Surrogate-model predictions

Compound; Space group; System; Functional; Remark; Result
monoclinic ZrO2; -; defect pair of Ta substituting for Zr and the vanadium interstitial; ML-estimated HSE06; -; binding energy of the complex for Ta_Zr[0] + vanadium_i[0] ⇌ (Ta_Zr-vanadium_i)[0] (energy released on pairing) 0.54 eV
cubic In2O3; -; Br–Mn defect pair (Br_O–Mn_In); ML-estimated HSE06; shallow levels aren't counted; (+2/+1) defect level above the top of the valence band 0.87 eV
cubic GaAs; -; C–W defect pair (C_Ga–W_Ga); surrogate HSE06; -; binding energy of the complex for C_Ga[+1] + W_Ga[+1] ⇌ (C_Ga-W_Ga)[+2] (energy released on pairing) 0.08 eV
anatase TiO2; #141; interstitial Mo diffusion, net charge +6; ML-predicted r2SCAN; -; migration barrier 2.28 eV